orthorhombic Nb₂BN in Cmcm
functional: ML-r²SCAN
intrinsic resistivity at 300 K: 26.1 micro-ohm cm

tetragonal In₇Ba₂Ge in P4̄m2
functional: ML-GGA-PBEsol
intrinsic resistivity at 300 K: 31.9 micro-ohm cm

Zr5Sn3C in P63/mcm
functional: ML-PBEsol + SOC
intrinsic resistivity at 300 K: 81 micro-ohm cm

Ca2RuSi3 in Imm2
functional: ML-GGA-PBEsol
intrinsic resistivity at 300 K: 47 micro-ohm cm